Source of all values: a machine-learned model estimating the named method's output, not calculations or measurements. Some random noise has been added.

The table lists the ML-predicted HSE06 total binding energy for the ZnN2V complex in Ge (Fd-3m) (remark: all defects neutral) as 3.9 eV.
For the segregation energy (final minus initial energy as the dopant leaves the semiconductor interior for the best interface site) for the Li (bcc)/Si(001) interface with N at a site normally held by Si (remark: an idealized interface), the ML-predicted r2SCAN value is -3.5 eV.
Here the work of separation after relaxation for the Mo(110)-on-rhombohedral perovskite-type LaAlO3(10-14) interface carrying a sheet density of 2.5e14 Cl atoms per cm² (remark: this method failed a lab check: a work of adhesion's change between two substrates) is given by ML-predicted r2SCAN+rVV10 as 1.0 J/m2.
System: the Pb(001)-on-Ta-ended TaB2(0001) (aluminium diboride structure) interface carrying 12.1 atoms/nm² of O (remark: not checked against measurements); functional: ML-predicted r2SCAN; separation energy per unit area (after relaxation, impurity kept on the side that minimizes the energy): 0.16 J/m².
Based on ML-predicted HSE06, the binding energy for a complex of a single Zr interstitial and one Ta atom in place of a host Si atom at nearest-neighbour separation in SiGe, ordered as zinc blende (the real alloy is random) (remark: all defects neutral) is estimated at about 1.68 eV.
